Machine-learning estimates for known or invented materials (not simulated directly)

Q: What does ML-HSE06+SOC give for the HgSe–InP0.875As0.125 heterointerface on InP0.875Sb0.125(001) (remark: this method failed a lab check)?
A: The hole barrier from the first layer into the second is 0.20 eV.

Task: estimate the ML-r²SCAN result for the (201) face of orthorhombic Be3 Co2 Ni4 Si3 in Cmmm.
Answer: surface energy 1.92 J/m²

Task: estimate the ML-r²SCAN and r²SCAN+rVV10 result for rhombohedral Bi1 K1 Se1 Te1 in R3m.
Answer: electronic permittivity 9.6

Q: What does ML-QSGW give for monoclinic Ga7 Sb1 Se20 in Cm?
A: The estimated band gap is 2.25 eV.

Task: estimate the ML-r²SCAN result for orthorhombic Ga5 Ir1 La1 Pt1 in Imm2.
Answer: plasma frequency 4.59 eV

Q: What does ML-r²SCAN+rVV10 give for trigonal B1 Bi2 F1 O4 in P3_2?
A: The formation energy is -2.01 eV per atom.

Q: What does ML-r²SCAN give for largely disordered IrPb/a-HfO2 (remark: a learned potential made the glass)?
A: The unrelaxed work of separation is 0.55 J/m².

Q: What does ML-r²SCAN give for CaCo2SiC in Cmcm?
A: The shear modulus is 89 GPa.

Q: What does ML-r²SCAN+rVV10 give for Y5Np2Sn3Au5Se15 in P21/c?
A: The bulk modulus is 59 GPa.

Q: What does ML-r²SCAN+U and HSE06 give for monoclinic N2 O7 Zr1 in P2_1/m?
A: The static dielectric constant is 6.7.

Task: estimate the ML model of a dielectric-dependent hybrid+SOC result for SrZr0.75Hf0.25O3/Ba0.5Sr0.5Zr0.25Hf0.75O3 on Sr0.5Pb0.5Hf0.75Ge0.25O3(001) (remark: this method failed a lab check).
Answer: hole barrier from the first layer into the second 0.00 eV

Q: What does ML-r²SCAN give for monoclinic Li3 Pu1 S6 Sc2 in C2/m (remark: without LO-TO splitting)?
A: The highest zone-center phonon frequency is 350 cm⁻¹.